Surrogate-model predictions

Os(0001) on Ta2O5(111) (B-type pentoxide structure) by estimated r2SCAN+rVV10 (remark: this method failed a lab check: a work of adhesion's change between two substrates) => work of interfacial separation per unit area 1.5 J m⁻²
Ir(111) grown on NiAs(10-11) by estimated r2SCAN+rVV10 => interface separation energy 3.3 J m⁻²
P63/mmc Er(0001) on Pnma CaH2(001) by estimated r2SCAN+rVV10 (remark: this method failed a lab check: work of separation) => interface separation energy 1.7 J m⁻²
ZrSi2(001) grown on TaSb2(10-1) by estimated r2SCAN+rVV10 => interface separation energy 1.2 J m⁻²